Surrogate-model predictions

Compound & Space group & Case & Method & Remark & Result \\
\hline
Hf0.5Zr0.5O2 in hafnia's polar orthorhombic form, with Hf and Zr in alternate (001) planes & - & complex of a sodium atom occupying a zirconium site and tantalum substituting for hafnium & ML-HSE06 & shallow levels aren't counted & +2/+1 ionization level above the VBM 0.52 eV \\
monoclinic HfO2 & - & interstitial Cu directly beside an extra H atom between lattice sites & surrogate HSE06 & - & binding energy for Cu_i(-1) + H_i(-1) → Cu_i–H_i(-2) 0.15 eV \\
ZnTe & - & 0 state of substitutional O on the Te sublattice diffusing with a Te vacancy, zinc-blende & surrogate r2SCAN & - & activation energy for migration 2.03 eV \\
CdTe & F-43m & interstitially diffusing Si, q = 0, zinc-blende & estimated r2SCAN & - & kinetic barrier to long-range diffusion 0.52 eV \\